| crystal | symmetry | method | predicted electronic band gap [eV] |
|---|---|---|---|
| triclinic SrPdVO5 | P-1, #2 | ML-rev-vdW-DF2 | 0.2 |
| tetragonal W5Te2 | I4/mmm, #139 | ML-r2SCAN+rVV10 | 0.0 |
| Al3Fe13Ge8 | C2/m | ML-DFT-r2SCAN | 0.0 |
| hexagonal Ge3InO | P63/mmc, #194 | ML-DFT-r2SCAN | 0.0 |
| monoclinic Cu3AlAs2 | C2/m, #12 | ML-r2SCAN+rVV10 | 0.0 |
| hexagonal Sc6RuIn2 | P-62m, #189 | ML-DFT-r2SCAN | 0.0 |
| PtFeAs | Immm | ML-r2SCAN+rVV10 | 0.0 |
| Nb3Te2 | I4/mmm | ML-r2SCAN+rVV10 | 0.0 |
| tetragonal In5O4 | I4/m, #87 | ML-DFT-r2SCAN | 0.0 |
| monoclinic Ca2Al2ZnAg2 | C2, #5 | ML-DFT-r2SCAN | 0.0 |
| ThSeSi | Pnma | ML-r2SCAN+rVV10 | 0.0 |
| cubic KLi2Sb | Fm-3m, #225 | ML-r2SCAN+rVV10 | 1.6 |